Machine-learning estimates, not calculations

Within ML-estimated r2SCAN+rVV10, Pm-3m Ti3AlN(100) on I4/mmm TiH2(112) is found to have a work of separation W_sep of 2.5 J/m².